Properties predicted by machine learning for real and hypothetical materials.

Calculations on Pnma GdAlO3(001) on R-3m RbHoSe2(10-14) with ML-r2SCAN+rVV10 with HSE06 band edges (remark: 4f levels left out) yield a band offset VBM(GdAlO3) − VBM(RbHoSe2) of -2.4 eV.